Estimates, from a fitted model

# ML-estimated total thermal conductivity [W/(m K)]; ML-estimated energy of formation [eV atom⁻¹]
Cs2CuSe3I is 0.46, -0.9
Ta0.0046Nb0.1474Al0.914Mo0.934 is 13, -0.31
IrO0.06Se1.94 is 5.3, -0.40
Cu0.88Ag0.097Ba0.003InTe2 is 2.5, -0.33
Bi2SeS2 is 1.0, -0.32
BaIn4Se7 (#7) is 0.54, -0.9
PdSeO is 8, -0.46
Cu3ZrS3.67Se0.33 (P-43m) is 2.1, -0.9
Li0.8Rb0.2GaO2 is 6.4, -2.3
K3Na3Ge2Se7 is 0.8, -1.1
Sc0.78Yb0.22BO3 is 7.7, -3.4
SbCePbS4 is 0.67, -1.1
Ge2Re6S11 is 7.1, -0.53
KY(TeO4)2 (C2/c) is 2.9, -1.9
O8Si3Zr is 4.9, -3.3
GeCl2 (germanium dichloride) (#14) is 1.5, -0.9
BaAg2SnO4 is 1.6, -1.5
ZrO5 is 3.4, -1.9
Y4Ag12S13 is 0.58, -0.9
CsLu(SO4)2 is 2.0, -2.4
MgGeP2 is 21, -0.41
ZnSiSb2 is 13, -0.06
LiGd(SO4)2 is 2.9, -2.3
Se2P5 is 4.1, -0.11